{"compound": "Sr₄Ca₃TaAgO₁₁", "space_group": "P3̄m1", "system": "at T = 300 K", "method": "ML-r2SCAN", "lattice thermal conductivity without isotope scattering [W/m-K]": 2.88}
{"compound": "trigonal SiO₂(101̄0) contacted by cubic ScPd₃(100)", "method": "ML-r2SCAN+rVV10 with HSE06 band edges", "remark": "this method failed a lab check", "Schottky barrier to the conduction band [eV]": 3.54}
{"compound": "P63/mmc Ho(10-10) on C2/c SrAl4O7(100)", "method": "ML-r2SCAN+rVV10 with HSE06 band edges", "remark": "this method failed a lab check; 4f levels left out", "Schottky barrier to the conduction band [eV]": 0.64}
{"compound": "amorphous Sm₀.₇Hf₀.₃O₁.₂N₀.₃ on a 4H-SiC substrate", "method": "ML-r2SCAN with hybrid band edges", "remark": "a learned potential made the glass; this method failed a lab check; 4f levels left out", "electron tunneling barrier [eV]": 0.00}
{"compound": "Be₆GaN₅", "space_group": "P6₃/mcm", "system": "hydrogen interstitial", "method": "ML-DD-RSH-CAM", "remark": "further charges may be stable", "(+/0) CTL above the VBM [eV]": 3.43}
{"compound": "NaRhGeO₄", "space_group": "Imma", "method": "ML-r2SCAN+U and HSE06", "static dielectric constant κ": 8.2}
{"compound": "Tl(0001) on ZnAl2O4(001) (spinel structure)", "method": "ML-r2SCAN+rVV10 with HSE06 band edges", "Schottky barrier to the conduction band [eV]": 2.06}
{"compound": "In₂GaLiTe₂O₂", "space_group": "C2", "method": "ML-r2SCAN", "direction-averaged phonon thermal conductivity of the isotopically pure crystal at 300 K from the Boltzmann transport equation with r2SCAN [W/m-K]": 3.3}
{"compound": "ScNiPdGa", "space_group": "F4̄3m", "method": "ML-r2SCAN", "estimated E_gap [eV]": 0.00}
{"compound": "amorphous As₀.₁₇S₀.₈₃", "method": "ML-r2SCAN+D3", "remark": "a learned potential made the glass", "estimated bandgap energy with band tails omitted [eV]": 2.27}
{"compound": "amorphous Al₀.₆₁Y₀.₃₉O₁.₅", "method": "ML-r2SCAN+rVV10", "remark": "a learned potential made the glass", "elastic modulus (E) [GPa]": 125}
{"compound": "1L WSe₂/Re(101̄0) interface", "method": "ML-r2SCAN+rVV10 with HSE06 band edges", "remark": "this method failed a lab check", "Schottky barrier to the conduction band [eV]": 0.75}